Formula	Theory	Remark	Formation energy [eV per atom]
amorphous As44Y10Se46	ML-r2SCAN+rVV10	a learned potential made the glass	-0.29
Si0.58Nb0.42O2.21 glass	ML-r2SCAN+rVV10	a learned potential made the glass	-2.89